# Machine-learning estimates for possibly hypothetical materials

With ML-r²SCAN+rVV10, we obtain for Sb2As2Te5 (P-3m1, #164) an elastic stiffness constant C33 of 36 GPa. Calculations on CaMgNi2Ge2 (P-3m1, #164) with ML-r²SCAN yield an elastic stiffness constant C33 of 107 GPa. Calculations on CuIn4 (I4/mmm, #139) with ML-r²SCAN yield an elastic stiffness constant C33 of 79 GPa. Calculations on Hf6Ti9In6Fe4Ni3 (P1, #1) with ML-r²SCAN yield an elastic stiffness constant C33 of 199 GPa. Calculations on CaLa2AlGeN (R3m, #160) with ML-r²SCAN yield an elastic stiffness constant C33 of 115 GPa. With ML-r²SCAN, we obtain for Sr3Bi2MgO9 (P-3m1) an elastic stiffness constant C33 of 225 GPa. Calculations on Sr2NiGa (R3m, #160) with ML-r²SCAN+rVV10 yield an elastic stiffness constant C33 of 31 GPa. With ML-r²SCAN, we obtain for Ca8Sn2Ge (C2/m) an elastic stiffness constant C33 of 55 GPa. Calculations on LiHoGe (P-62m, #189) with ML-r²SCAN yield an elastic stiffness constant C33 of 133 GPa. Calculations on Zn3HgPb2O6 (C2/m) with ML-r²SCAN yield an elastic stiffness constant C33 of 89 GPa. Calculations on Al4Pd2InSn (P4/mmm, #123) with ML-r²SCAN yield an elastic stiffness constant C33 of 129 GPa. Calculations on CaYPd2In4 (Amm2, #38) with ML-r²SCAN yield an elastic stiffness constant C33 of 115 GPa. With ML-r²SCAN, we obtain for GdSiGe3 (Cmmm, #65) an elastic stiffness constant C33 of 146 GPa. Calculations on Fe2WTe3 (P4/mmm, #123) with ML-r²SCAN+rVV10 yield an elastic stiffness constant C33 of 53 GPa. With ML-r²SCAN, we obtain for Hf2SiC (P63/mmc, #194) an elastic stiffness constant C33 of 313 GPa. Calculations on LuZr4Al6Pd9S26 (R3m, #160) with ML-r²SCAN+rVV10 yield an elastic stiffness constant C33 of 139 GPa. Calculations on Sc10AlPd12W6 (P-31m, #162) with ML-r²SCAN yield an elastic stiffness constant C33 of 249 GPa. With ML-r²SCAN, we obtain for DyLa2Sb6 (P6/mmm) an elastic stiffness constant C33 of 78 GPa. Calculations on LaNiTiIn5 (Imm2) with ML-r²SCAN yield an elastic stiffness constant C33 of 121 GPa. With ML-r²SCAN+rVV10, we obtain for zirconium tetrafluoride (ZrF4) (I4/mmm, #139) an elastic stiffness constant C33 of 194 GPa. Calculations on (C6H4O2)(C6Cl2F4) (P-1) with ML-r²SCAN+rVV10 yield an elastic stiffness constant C33 of 28 GPa. With ML-r²SCAN, we obtain for Ta3Mn3In4Ge8W6 (Pmm2) an elastic stiffness constant C33 of 251 GPa. Calculations on ordered AgSn0.5Ge0.5Te2 (Fmm2, #42) with ML-r²SCAN+rVV10 yield an elastic stiffness constant C33 of 49 GPa. With ML-r²SCAN, we obtain for Hf2RhSn (P4/mmm, #123) an elastic stiffness constant C33 of 203 GPa.